Machine-learning estimates, not calculations

| formula | symmetry | case | method | remark | +1/0 ionization level above the VBM [eV] |
|---|---|---|---|---|---|
| β-Si3N4 | P63/m | tantalum atom occupying a silicon site paired with a lithium atom at an interstitial site | ML-HSE06 | shallow levels aren't counted | 3.46 |